Estimates, from a fitted model

For each compound: ML-estimated volume per atom [Å³ per atom]; ML-estimated formation energy [eV/at.]; ML-estimated Debye temperature θ_D [kelvins]; ML-estimated Youngs modulus [GPa]
Ag3K3Sb2: 30.7 -0.33 166 26.8
ErRhO3: 11.19 -2.52 419 216
LiSr8Ge13 (P21/c, no. 14): 25.6 -0.56 260 63
Tl24Ag15O4N12: 20.7 0.19 131 40.8
GdCo3F12: 13.32 -2.66 321 62
Immm Ca6Co2Si: 29.5 -0.22 263 39.2
RbDy2Br5 (C2/c, no. 15): 32.5 -2.03 143 25.4
C4O4Ga2Al4Cl3: 17.38 -1.48 368 64
Cs3YbSi3H2O10: 15.93 -2.73 308 70
Sm3Ta2H26C6S6O8: 11.92 -0.90 261 27.5
NdSi2In2: 23.5 -0.41 268 87
P4/mbm PbY2PdO5: 13.72 -2.56 356 152
LuAu2Sn: 20.2 -0.67 162 70
LiBrF2O2: 13.96 -1.13 259 31.5
W3N15As2O15: 15.44 -0.61 235 29.7
ZrRu4P12 (Im-3, no. 204): 14.90 -0.64 577 258
SmTa4Rh4: 17.38 -0.49 253 172
K2InSi4O10F (P21/m, no. 11): 14.24 -2.89 453 85
SmSH3CO7: 10.80 -1.85 355 54
Cr4SnPb4S12 (P-421c, no. 114): 20.9 -0.70 240 69
Tb7Fe3Sb13: 24.7 -0.79 229 90
As0.2Pd0.8: 14.79 -0.29 229 107
RbNb6Cl11: 23.6 -1.49 209 39.0
CeEr3Ge3Mo3Pt3: 18.94 -0.82 254 147
ScPTe2O8: 13.77 -2.16 348 81
CoCu2As2O6: 12.18 -1.19 335 80
BiGa3(BO3)4: 9.97 -2.28 503 164
Na6CdH7I2NO (P-1, no. 2): 18.04 -0.75 221 23.4
Li2CrCuF7: 10.72 -2.77 436 81
Ca3TePbO7: 13.69 -2.39 410 143
H2CaCIO: 16.96 -1.19 219 29.4
CaCuP0.99As0.01: 18.51 -0.92 414 128